GaAg₂La (Amm2) by ML-r2SCAN meta-GGA -> heat of formation -0.36 eV/atom
amorphous hafnium silicon oxynitride (Si/(Hf+Si) = 0.23, N/(N+O) = 0.33) by ML-r2SCAN+rVV10 (remark: a learned potential made the glass) -> Young's modulus (Y) 150 GPa